Properties predicted by machine learning for real and hypothetical materials (not calculations).

* Rb₂SnBr₄ in #65: ML-r²SCAN + spin-orbit coupling conduction-band spin splitting 0 meV
* Mn₂GeSiAs₄ in #82: ML-r²SCAN + spin-orbit coupling conduction-band spin splitting 0 meV
* CaTb₆BeP₂O₁₆ in #5: ML-r²SCAN + spin-orbit coupling conduction-band spin splitting 0 meV
* Li₂GaBiTe₄ in #82: ML-r²SCAN + spin-orbit coupling conduction-band spin splitting 110 meV
* Ag2Mo3O9(SO3) in C2/c: ML-r²SCAN + spin-orbit coupling conduction-band spin splitting 0 meV
* CaPt(CN)₄ in #87: ML-r²SCAN + spin-orbit coupling conduction-band spin splitting 0 meV
* Lu4BeHgS8 in P1: ML-r²SCAN + spin-orbit coupling conduction-band spin splitting 0 meV
* CsAg2F7 in C2/c: ML-r²SCAN + spin-orbit coupling conduction-band spin splitting 0 meV
* Bi₂TiO₅ in #36: ML-r²SCAN + spin-orbit coupling conduction-band spin splitting 52 meV
* Rb4ScGa2BiCl16 in Cmcm: ML-r²SCAN + spin-orbit coupling conduction-band spin splitting 0 meV
* Cs₃CaH₅ in #4: ML-r²SCAN + spin-orbit coupling conduction-band spin splitting 0 meV
* KNa₂TaO₄ in #121: ML-r²SCAN + spin-orbit coupling conduction-band spin splitting 0 meV